Machine-learning estimates, not calculations

ML-predicted HSE06 run on α-quartz SiO2, Mg on Si's site next to Na on Si's site (remark: shallow levels aren't counted) finished: E(-3/-4) − E_VBM = 5.15 eV